Estimated by a model fitted to DFT

gallium nitride (GaN), F interstitial neighboring Cl replacing N / ML-DFT-HSE06 / binding energy (positive if they attract) (Cl_N(+2) + F_i(-1) → Cl_N–F_i(+1)) 1.39 eV
quartz (silica) in P3$_{2}$21, No. 154, Sn replacing Si neighboring Re replacing Si / ML-estimated DFT-HSE06 / binding energy (positive if they attract) (Re_Si(0) + Sn_Si(0) → Re_Si–Sn_Si(0)) 0.3 eV
monoclinic ZrO2 in P21/c, Be on Zr's site next to Fe on Zr's site / ML-DFT-HSE06 / binding energy (positive if they attract) (Be_Zr(0) + Fe_Zr(-1) → Be_Zr–Fe_Zr(-1)) 0.71 eV
polar orthorhombic hafnia in Pca2$_{1}$, No. 29, Mn interstitial neighboring Si replacing Hf / ML-DFT-HSE06 / binding energy (positive if they attract) (Fermi level at mid-gap) 1.4 eV